Estimates, from a fitted model

For each compound: ML-estimated highest optical phonon frequency [cm⁻¹]; ML-estimated linear thermal expansion coefficient [10⁻⁶ K⁻¹]; ML-estimated thermal conductivity [W/(m K)]
LiBrF6 | 633 38 1.25
Zr2O2F3 | 681 11 3.19
CsZr2BO6 | 1234 5.6 2.82
lithium aluminum disulfide (P-3m1) | 474 13 6.7
LiGa0.9Al0.1N4H8 | 3299 20 2.82
Se2N2 | 1110 38 3.32
K2HgBr6 | 218 37 0.426
Gd2MnRuO6 | 643 9 2.62
NbPt2Sn | 169 11 10.5
CoMoS3O9 | 1157 17 2.47
CsPCS | 1592 31 1.33
NaYZnWO6 | 825 11 2.03
Pbcm Ce2SiGeO4 | 768 11 2.34
Fd-3m Hf(MgO2)2 | 728 7.8 7.1
I4/mcm ClN3 | 1901 44 2.51
Zr3AlC | 565 7.6 18.1
NaCoC2 | 1541 17 11.8
KPdC2 | 2138 19 5.9
AuNO | 1443 20 2.72
zinc monoiodide | 237 28 2.59
Ca6Zn3Hg2W5O26 | 892 11 1.35
La2TaBiO7 | 796 9 1.08
K2NaMnIn6N6 | 580 15 4.01
Y4MgMnO9 | 699 9 2.14